A fitted model's guesses for materials that may not exist (not simulated directly):

[ML-r2SCAN] Th2Mg16SeS15N3 in P21/c, no. 14 (remark: without LO-TO splitting): highest phonon wavenumber at q = 0 (without LO–TO splitting) = 612 cm-1